Estimated by a model fitted to DFT

crystal; functional; ideal work of separation (W_sep) [J/m^2]
hexagonal Co(0001) covered by tetragonal Ba2Nb5O9(001); ML-predicted r2SCAN+rVV10; 1.84